Neural-network predictions for real and hypothetical materials (not first-principles results).

Ti$_2$MnAl (P4/mmm, tetragonal) | ML-r²SCAN | interband ε2 (1.25 eV) 23.6
ordered KSr$_{0.5}$Ca$_{0.5}$Sb (Pmc2$_1$, orthorhombic) | ML-r2SCAN+rVV10 | predicted least direct gap 1.57 eV
K3LuF6 (C2/m), at 300 K | ML-r²SCAN | tunnelling percent of conductivity 28.8
Cu$_5$ZnPd$_2$O$_8$ (Immm, orthorhombic) | ML-r2SCANh | density 6.83 g/cm³
CoTa$_3$(PO$_4$)$_4$ (Pm, monoclinic) | ML-r2SCAN+U shifted to the HSE06 gap | refractive index at long wavelengths 2.01
MgZrAl$_{14}$Fe$_6$Sn$_3$ (R3m, rhombohedral) | ML-r²SCAN | daylight through a 10 nm film 18.5 %
SrLa$_2$O$_4$ (Pnma, orthorhombic) | ML-r2SCAN+U shifted to the HSE06 gap | onset of direct absorption at 1 per μm 5.14 eV
Cu3AuGa (Pnma) | ML-r²SCAN | width of hyperbolic range 0.000 eV